Estimates for ideal, clean interfaces

Calculations on P6/mmm HfB2(10-11)/C2/c Ba2ZnO3(001) with ML-estimated r2SCAN+rVV10 (remark: this method failed a lab check: work of separation) yield a work per unit area to separate the interface into two free surfaces of 1.53 J/m^2.

With ML-estimated r2SCAN+rVV10, we obtain for Pm-3m SrHg(110)/Pnma YScO3(100) (remark: this method failed a lab check: work of separation) a work per unit area to separate the interface into two free surfaces of 1.33 J/m^2.

With ML-estimated r2SCAN+rVV10, we obtain for I-43d Cu15Si4(100)/Im-3m Mo(100) a work per unit area to separate the interface into two free surfaces of 4.21 J/m^2.

Calculations on Pm-3m LaSn3(110)/R-3c GaF3(01-12) with ML-estimated r2SCAN+rVV10 (remark: this method failed a lab check: work of separation) yield a work per unit area to separate the interface into two free surfaces of 1.06 J/m^2.